Rough figures, taken from calculations and perturbed at random

formula	space group	case	functional	remark	result
zircon-type ZrSiO4	-	N occupying one O site and the N-on-O substitution side by side	approximate HSE06	-	0/-2 thermodynamic level (from VBM) 3.1 eV
HfZrO4	Pc	diffusing As interstitials carrying total charge +5, ordered ferroelectric	approximate r2SCAN	-	energy barrier for diffusion (excluding formation) (along [1 0 0]) 2.62 eV
monoclinic HfO2	P21/c	Lu_Hf substitution	approximate HSE06	-	transition level for +1/0 relative to the VBM 0.42 eV
diamond	-	B on C's site next to O on C's site	approximate HSE06	-	neutral binding energy 4.75 eV
SiO2	-	Au_int [-1], α-quartz	approximate r2SCAN	-	migration barrier (along [0 0 1]) 0.69 eV
wurtzite AlN	P63mc	nearest-neighbor pair of sulfur in place of one nitrogen atom and a S_N substitution	approximate HSE06	-	reaction energy gain for S_N(0) + S_N(+1) → S_N–S_N(+1) -0.49 eV
Si-I	-	Au on Si's site next to Sn on Si's site	approximate HSE06	-	binding energy (Fermi level at the conduction band's bottom) 0.21 eV
4H-SiC	-	Ti occupying one Si site adjacent to the C vacancy	approximate HSE06	-	binding energy of the pair in charge state +1 1.71 eV
α-GaN	-	Fe_Ga substitutional defect and As substituting for N on neighbouring sites	approximate HSE06	-	depth of the 0/-1 level below the CBM 0.47 eV
α-Al2O3	R-3c	first-neighbour pair formed by Hf on the Al sublattice and H at an interstitial site	approximate HSE06	-	binding energy (positive if they attract) (between neutral defects) 3.62 eV
β-Ga2O3	-	Fe at a site normally held by Ga and the S-on-O substitution side by side	approximate HSE06	-	binding energy with pair and constituents neutral 0.01 eV
Y2O3	Ia-3	substitutional Fe on the Y sublattice diffusing with a Y vacancy in charge state -3, bixbyite, unpaired electrons: 5	approximate r2SCAN	-	rate-limiting migration barrier (in all three dimensions) 2.32 eV
SnO	-	Au interstitial in charge state +1, tetragonal	approximate r2SCAN	-	long-range migration barrier (within the (0 0 1) plane) 0.55 eV
bulk 2H-WSe2	-	vacancy of Se next to interstitial H	approximate HSE06	-	charge-conserving binding energy for v_Se(-1) + H_i(0) → v_Se–H_i(-1) 2.27 eV
monoclinic ZrO2	-	Sc_Zr-Si_Zr pair	approximate HSE06	some electrons of Sc_Zr–Si_Zr(-2) may be the host's own; some electrons of Sc_Zr–Si_Zr(-3) may be the host's own	-2/-3 level relative to the VBM 4.48 eV
cubic Sc2O3	Ia-3	one Si atom in place of a host Sc atom directly beside the Sc vacancy	approximate HSE06	-	neutral-state association energy 4.35 eV
zinc-blende GaAs	-	Zn on Ga's site next to interstitial H	approximate HSE06	-	binding energy of the neutral pair 2.13 eV
cubic BN	-	interstitial Co atoms, q = 0, unpaired electrons: 1	approximate r2SCAN	-	migration barrier (in all three dimensions) 0.96 eV
MgO	-	-2 state of the Zn_Mg-V_Mg pair, rock-salt	approximate HSE06	1 of the search's elastic bands or relaxations gave no result, which could hide a lower path	migration barrier (in all three dimensions) 1.91 eV
A-type La2O3	-	Al occupying one La site adjacent to substitutional Zr on the La site	approximate HSE06	-	transition level above valence band (+1/-1) 4.26 eV
Ge	Fd-3m	interstitial Ag diffusion, diamond-cubic, charge +1	approximate r2SCAN	-	long-range migration barrier (in all three dimensions) 0.04 eV
WS2	P63/mmc	Ti on interstitial sites, q = +2, bulk 2H, unpaired electrons: 2	approximate r2SCAN	r2SCAN's barrier changed by -0.15 eV from the smaller supercell to the larger, so it may not be converged in the cell's size	energy barrier for diffusion (excluding formation) (within the (0 0 1) plane) 1.23 eV
TiSi2	Fddd	Ta on the Ti site paired with a Ti vacancy, C54	approximate r2SCAN	-	migration barrier (in all three dimensions) 4.91 eV
rhombohedral perovskite LaAlO3	-	vacancy on the O sublattice immediately neighbouring F occupying one O site	approximate HSE06	-	binding energy for F_O(+1) + v_O(+2) → F_O–v_O(+3) -0.05 eV
zinc-blende ZnSe	-	N on Se's site next to interstitial H	approximate HSE06	-	E_B (neutral) 4.24 eV
Cu2O	-	+1 state of N atom at an interstitial site, cuprite, unpaired electrons: 2	approximate r2SCAN	-	rate-limiting migration barrier (in all three dimensions) 1.18 eV
hafnon, HfSiO4	-	V_O-V_O complex	approximate HSE06	-	binding energy for E_F pinned at mid-gap 0.76 eV